# Values estimated by a neural network for possibly hypothetical materials (not simulated directly)

ML-r²SCAN+rVV10 predicts that NaLiPaCl<sub>6</sub> in P-31c has a m<sub>e</sub>* of 37 mₑ. ML-r²SCAN with HSE06's shift predicts that melt-quenched amorphous (SiO<sub>2</sub>)<sub>0.837</sub>(Al<sub>2</sub>O<sub>3</sub>)<sub>0.116</sub>(B<sub>2</sub>O<sub>3</sub>)<sub>0.047</sub> (remark: a learned potential made the glass; this method failed a lab check) has a predicted Tauc gap of 7.08 eV. an ML model of the study of a defect (r²SCAN, against HSE06's band edges, with one trapped carrier's self-interaction removed) predicts that the point defect Fe<sub>Mo</sub> in Sr<sub>3</sub>MoO<sub>6</sub> in R-3 (remark: further charges may be stable) has a defect formation energy for a midgap Fermi level, minimized over the allowed atomic chemical potentials of 1.90 eV. ML-r²SCAN+rVV10 predicts that amorphous C oxynitride with 71% N (remark: a learned potential made the glass) has a ΔE<sub>form</sub> of -0.75 eV per atom.